Machine-learning estimates, not calculations

{"formula": "SnO2", "sg": "P42/mnm", "case": "interstitial Br, q = +1, rutile", "xc": "estimated r2SCAN", "long-range migration barrier [eV]": 0.48}
{"formula": "β-Ga2O3", "case": "Be on Ga's site next to interstitial Cl", "xc": "ML-HSE06", "remark": "shallow levels aren't counted", "transition level for +1/0 relative to the VBM [eV]": 0.77}
{"formula": "HfZrO4", "sg": "Pc", "case": "complex of Si occupying one Hf site and a single Se atom replacing O at nearest-neighbour separation, an ordered alloy", "xc": "ML-predicted HSE06", "binding energy at E_F = the conduction band's bottom [eV]": 0.38}
{"formula": "monoclinic HfO2", "case": "first-neighbour pair formed by one O atom in an interstitial position and P substituting for Hf", "xc": "surrogate HSE06", "remark": "shallow levels aren't counted", "transition level above valence band (+2/+1) [eV]": 0.9}
{"formula": "zinc-blende GaP", "case": "vacant Ga site with the Ga vacancy as its nearest neighbour", "xc": "ML-HSE06", "defect-pair binding energy for v_Ga(-1) + v_Ga(-1) → v_Ga–v_Ga(-2) [eV]": 0.86}
{"formula": "silicon", "case": "nearest-neighbor pair of a chromium atom at an interstitial site and the silicon vacancy", "xc": "estimated HSE06", "binding energy (positive if they attract) (v_Si(-2) + Cr_i(+1) → v_Si–Cr_i(-1)) [eV]": 2.68}
{"formula": "rock-salt MgO", "case": "Cd_Mg substitutional defect and a single Na atom replacing Mg side by side", "xc": "surrogate HSE06", "binding energy, neutral complex from neutral partners [eV]": 1.14}
{"formula": "4H-SiC", "case": "Ga substituting for C paired with the Sc-on-C substitution at nearest-neighbour distance", "xc": "ML-HSE06", "binding energy of the -1 complex [eV]": 0.56}